Neural-network predictions for known or invented materials (not calculations):

When Ra₂Ge in Fm3̄m is calculated with ML-G0W0 with spin-orbit coupling, the predicted bandgap is 0.3 eV.
We ran ML-HSE on V₈InPr₇O₃₂ in C2 (remark: 4f levels left out) and found that its predicted bandgap is 4.6 eV.
We ran ML-HSE on HfTe₂S₈ in Pmn2₁ and found that its predicted bandgap is 1.6 eV.
We ran ML-HSE on RhBa₃Se₅ in P6̄2c and found that its predicted bandgap is 0.0 eV.
We ran ML-HSE on C₁₁H₉Cl₂NO₅ in P1̄ and found that its predicted bandgap is 3.4 eV.
When In₄ZnP₄Se in Cm is calculated with ML-HSE, the predicted bandgap is 1.4 eV.
We ran ML-HSE on Pb₃Bi₈In₄Mn₃Na₃ in Pna2₁ and found that its predicted bandgap is 0.0 eV.
When Rh₂SrAsGe in I4mm is calculated with ML-HSE, the predicted bandgap is 0.0 eV.
When Si₄Ge₄Sb₄Se₁₇S₅ in P1̄ is calculated with ML-G0W0 with spin-orbit coupling, the predicted bandgap is 2.5 eV.
When Nb₂Ta₂KLi₃O₁₂ in Pn3̄ is calculated with ML-HSE, the predicted bandgap is 4.1 eV.
We ran ML-HSE on Sc3Bi4SiS11N in F222 and found that its predicted bandgap is 1.9 eV.
When CdMgSrCl₆ in P3̄1c is calculated with ML-HSE, the predicted bandgap is 5.8 eV.
When MoY₆O₁₂ in R3̄ is calculated with ML-HSE, the predicted bandgap is 3.6 eV.
When C₂₂H₁₄O in P1̄ is calculated with ML-HSE, the predicted bandgap is 2.7 eV.
We ran ML-HSE on LiIBr6 in P21 and found that its predicted bandgap is 2.6 eV.
When CdPbON2H4Cl2 in P-1 is calculated with ML-GW (G0W0 from r2SCAN), the predicted bandgap is 4.8 eV.
When Mo₃Bi₂O₁₂ in P2₁/c is calculated with ML-HSE, the predicted bandgap is 3.7 eV.
We ran an ML model of an optimally tuned hybrid with spin-orbit coupling on LiPSeS₂ in C2/m and found that its predicted bandgap is 3.2 eV.
We ran ML-HSE on V₄Nb₄MnTa₇O₂₄ in C2 and found that its predicted bandgap is 1.3 eV.
When SnSr₂O₄ in I4/mmm is calculated with an ML model of an optimally tuned hybrid with spin-orbit coupling, the predicted bandgap is 5.4 eV.
When Li3Y2ScSe6 in C2/m is calculated with ML-HSE, the predicted bandgap is 2.3 eV.
We ran ML-HSE on Ag₂SrTe₂ in P1̄ and found that its predicted bandgap is 1.6 eV.
We ran ML-HSE on SnMg₅Cl₁₂ in C2/m and found that its predicted bandgap is 4.6 eV.
When V₄NpMnO₁₂ in P1 is calculated with ML-HSE, the predicted bandgap is 1.8 eV.
When CsF3 in P212121 is calculated with ML-HSE, the predicted bandgap is 4.6 eV.
When In₃₁CdP₃₁Se in R3m is calculated with ML-HSE, the predicted bandgap is 1.4 eV.
When C₈H₁₄O₆ in Pcca is calculated with ML-HSE, the predicted bandgap is 6.6 eV.
We ran ML-HSE on HfAl₂O₅ in Pnnm and found that its predicted bandgap is 6.0 eV.
When NpBaRb₂Te₄ in P2/m is calculated with ML-HSE, the predicted bandgap is 1.2 eV.
When AgIn₄Cd₄Li₃Se₁₂ in P2₁ is calculated with ML-GW (G0W0 from r2SCAN), the predicted bandgap is 2.0 eV.
We ran ML-HSE on BeSiSb₂ in Pna2₁ and found that its predicted bandgap is 0.9 eV.
We ran ML-HSE on PaBa₂K₃O₆ in Ibam and found that its predicted bandgap is 4.5 eV.